Surrogate-model predictions

Formula	Method	Remark	Result
WC (10-10) on top of KF (100)	surrogate r2SCAN+rVV10	this method failed a lab check: work of separation	separation work 0.34 J m-2
P42/mnm TaO2(110) on Fm-3m PbS(111)	surrogate r2SCAN+rVV10	this method failed a lab check: work of separation	separation work 0.6 J m-2
P4/mcc NbTe4(110) on Pm-3m HoRh(110)	surrogate r2SCAN+rVV10	-	separation work 1.82 J m-2
Zr (0001)/KCl (110)	surrogate r2SCAN+rVV10	this method failed a lab check: a work of adhesion's change between two substrates	ideal work of separation (W_sep) 0.86 J m-2
Pm-3m ScAl3(100) on Fm-3m KH(100)	surrogate r2SCAN+rVV10	this method failed a lab check: work of separation	separation work 0.64 J m-2
P63/mmc Mg(0001) on Pnnm FeP2(001)	surrogate r2SCAN+rVV10	this method failed a lab check: work of separation	separation work 2.15 J m-2
MnGa (001) on top of Ta2Ni (211)	surrogate r2SCAN+rVV10	-	separation work 4.58 J m-2
TiSi2 (010) [Fddd] on top of Y2SiO5 (11-1)	surrogate r2SCAN+rVV10	this method failed a lab check: work of separation	separation work 1.21 J m-2
AuSn (0001) on top of Fe2O3 (01-12)	surrogate r2SCAN+rVV10	this method failed a lab check: work of separation	separation work 1.05 J m-2
Pnma Sr3GeO(100) on Fm-3m GeTe(110)	surrogate r2SCAN+rVV10	-	separation work 1.32 J m-2
Co2MnSi (110) on top of Sr3Sn2O7 (100)	surrogate r2SCAN+rVV10	this method failed a lab check: work of separation	separation work 0.82 J m-2
Fd-3m Si(110) on P4/nmm SrTiN2(001)	surrogate r2SCAN+rVV10	-	separation work 0.82 J m-2
Ta3AlC2 (0001) on top of CuInS2 (101)	surrogate r2SCAN+rVV10	this method failed a lab check: work of separation	separation work 2.72 J m-2
YbIn (110) on top of CaSc2O4 (001)	surrogate r2SCAN+rVV10	this method failed a lab check: work of separation	separation work 1.38 J m-2
Pd (001)/ReO3 (110)	surrogate r2SCAN+rVV10	this method has passed no lab check, and failed one on pairs that react	ideal work of separation (W_sep) 0.9 J m-2
TiAl (001) on top of Ge (100)	surrogate r2SCAN+rVV10	this method failed a lab check: work of separation	separation work 4.04 J m-2
Ti5Si4 (100) on top of AgScSe2 (10-10)	surrogate r2SCAN+rVV10	this method failed a lab check: work of separation	separation work 2.21 J m-2
Cr3Si (100) on top of TiH2 (112)	surrogate r2SCAN+rVV10	-	separation work 3.99 J m-2
Sr4As2O (001) on top of BaTiF6 (11-20)	surrogate r2SCAN+rVV10	-	separation work 0.48 J m-2
tetragonal YSi2 (001) on top of Ni3C (11-23)	surrogate r2SCAN+rVV10	-	separation work 3.71 J m-2
WTe2 (001) on top of Ba4Sb2O (001)	surrogate r2SCAN+rVV10	this method failed a lab check: work of separation	separation work 0.49 J m-2
MnIr (101) on top of NbIr3 (100)	surrogate r2SCAN+rVV10	-	separation work 5.21 J m-2
HoMg (100) on top of CaGeN2 (001)	surrogate r2SCAN+rVV10	this method failed a lab check: work of separation	separation work 3.07 J m-2
CoGa (110) on top of IrGe (001)	surrogate r2SCAN+rVV10	-	separation work 2.51 J m-2